Rough figures, taken from calculations and perturbed at random

Task: estimate the approximate HSE06 result for Ba on Hf's site next to Sr on Hf's site in monoclinic HfO2 [P21/c].
Answer: E_bind (energy cost of separating the pair) for EF at the CBM -0.49 eV

Q: What does approximate r²SCAN give for migration of the Be_{Al}–V_{Al} pair in zinc-blende aluminum arsenide (4- charge state) (remark: The guest and the vacancy have formal charges of one sign, so they may repel, and be kept together only by the definition)?
A: The migration barrier in all three dimensions is 2.32 eV.

Task: estimate the approximate HSE06 result for F on O's site next to Zr on Si's site in alpha-quartz SiO2 [P3221].
Answer: E_bind (energy cost of separating the pair) for (F_{O}-Zr_{Si})⁻ from F_{O}⁻ + Zr_{Si}⁰ 1.18 eV

Task: estimate the approximate HSE06 result for migration of the O_{C}–V_{C} pair in 4H-silicon carbide (neutral charge state).
Answer: (0 0 1) in-plane migration barrier 3.21 eV